Output of a DFT surrogate for materials that may not exist (not calculations):

- film of rhombohedral NaTmS2(10-14) on cubic BaSnO3(100): ML-r2SCAN+rVV10 with HSE06 band edges (remark: 4f levels left out) hole barrier from the film into the substrate 1.92 eV
- film of layered LiNbO2(0001) on cubic AlP(111)A, lattice match 2: ML-r2SCAN+rVV10 with HSE06 band edges hole barrier from the film into the substrate 1.39 eV
- F-43m BeTe(111)A on I-42d CuGaS2(110): ML-r2SCAN+rVV10 with HSE06 band edges hole barrier from the film into the substrate 0.48 eV
- film of hexagonal GaN(10-10) on trigonal SnS2(0001): ML-r2SCAN+rVV10 with HSE06 band edges hole barrier from the film into the substrate 0.81 eV
- P63/mmc Li3P(0001) on Cm AlGa3N4(010) [wurtzite (11-20)]: ML-r2SCAN+rVV10 with HSE06 band edges hole barrier from the film into the substrate 1.57 eV
- film of tetragonal PdS(110) on trigonal HfS2(0001): ML-r2SCAN+rVV10 with HSE06 band edges hole barrier from the film into the substrate 0.39 eV
- film of cubic RbBr(110) on cubic ScNiSb(110), lattice match 2: ML-r2SCAN+rVV10 with HSE06 band edges hole barrier from the film into the substrate -4.75 eV
- P-4m2 AlGaAs2(001) [zincblende (100)] on P-3m1 CaCd2P2(10-11): ML-r2SCAN+rVV10 with HSE06 band edges hole barrier from the film into the substrate -0.03 eV
- Fd-3m ZnFe2O4(100) on Fm-3m Cs2PbCl6(110): ML-r2SCAN+rVV10 with HSE06 band edges hole barrier from the film into the substrate 0.80 eV
- film of tetragonal MgF2(101) on rhombohedral KNdTe2(10-11): ML-r2SCAN+rVV10 with HSE06 band edges (remark: 4f levels left out) hole barrier from the film into the substrate -5.71 eV
- P21/c Pb2O3(10-1) on I4/mmm Ba3In2O6(001): ML-r2SCAN+rVV10 with HSE06 band edges hole barrier from the film into the substrate -0.33 eV
- film of tetragonal Sr3Ti2O7(001) on tetragonal CuInS2(110): ML-r2SCAN+rVV10 with HSE06 band edges hole barrier from the film into the substrate -1.82 eV
- F-43m NdPdBi(110) on C2/m MgV2O6(001): ML-r2SCAN+rVV10 with HSE06 band edges (remark: 4f levels left out) hole barrier from the film into the substrate 3.63 eV
- film of cubic KCl(110) on zircon-type CaCrO4(100): ML-r2SCAN+rVV10 with HSE06 band edges hole barrier from the film into the substrate 0.56 eV
- Pm-3m RbAu(110) on F-43m GaAs(110): ML-r2SCAN+rVV10 with HSE06 band edges hole barrier from the film into the substrate 0.04 eV
- Fm-3m MgS(100) on Fm-3m TmN(100): ML-r2SCAN+rVV10 with HSE06 band edges (remark: 4f levels left out) hole barrier from the film into the substrate -1.39 eV
- Pa-3 PtAs2(110) on I-42d AgInSe2(110): ML-r2SCAN+rVV10 with HSE06 band edges hole barrier from the film into the substrate 0.41 eV
- film of cubic C(100) on rhombohedral Bi2GeTe4(0001): ML-r2SCAN+rVV10 with HSE06 band edges hole barrier from the film into the substrate -0.95 eV
- film of cubic CdSe(110) on rhombohedral KLaTe2(10-14): ML-r2SCAN+rVV10 with HSE06 band edges hole barrier from the film into the substrate -0.39 eV
- film of orthorhombic GdScO3(110) on kesterite-type Cu2ZnSnS4(100): ML-r2SCAN+rVV10 with HSE06 band edges (remark: 4f levels left out) hole barrier from the film into the substrate -2.06 eV
- Fm-3m Rb2PbCl6(111) on F-43m GaAs(110), fit 2: ML-r2SCAN+rVV10 with HSE06 band edges hole barrier from the film into the substrate -2.05 eV
- P212121 ZnO2H2(001) on F-43m GaP(111)B: ML-r2SCAN+rVV10 with HSE06 band edges hole barrier from the film into the substrate -2.81 eV
- P-3m1 CaMg2Bi2(0001) on P21/c PrCuS2(001): ML-r2SCAN+rVV10 with HSE06 band edges (remark: 4f levels left out) hole barrier from the film into the substrate 1.83 eV
- film of cubic IrP3(100) on tetragonal Hg2GeSe4(001): ML-r2SCAN+rVV10 with HSE06 band edges hole barrier from the film into the substrate 1.31 eV